Properties predicted by machine learning for possibly hypothetical materials (not simulated directly):

[ML-r2SCAN+U] Sr₃As₇OsRu₂Pb₄O₃₀ (Cc, No. 9): effective mass of a hole (m*h) = 11.9 mₑ